Estimates from a network trained on simulations for real and hypothetical materials (not simulated directly)

compound, space group, system, functional, remark, result
CoSi2 (110)/1L Sb2Te3, -, -, ML-r²SCAN+rVV10 with HSE06 band edges, this method failed a lab check, Schottky barrier to the conduction band -0.12 eV
tetragonal Ba2LuHfHO5, "P4/mmm, no. 123", "(001) face, from the bulk band edges", ML-HSE06, -, ionization potential (IP) 4.63 eV
hexagonal Si3N4 (10-10) deposited on tetragonal Zr3GeO8 (103), -, -, ML-r²SCAN+rVV10, this method failed a lab check, separation work 2.72 J/m^2
tetragonal ordered Mg0.25Hg0.5Cd0.25Se, "I-4, no. 82", temperature: 300, ML-r²SCAN, -, "isotopically pure average lattice thermal conductivity at 300 K (r2SCAN, BTE) 0.61 W/(m K)"